Estimates for ideal, clean interfaces

At the estimated r2SCAN+rVV10 level, the orthorhombic NbB(010)/hexagonal Ti5Si3(10-11) interface shows an interface separation energy of 4.72 J m⁻². At the estimated r2SCAN+rVV10 level, Fm-3m TiC(100) on Cmcm ZrGe2(010) shows an interface separation energy of 2.3 J m⁻².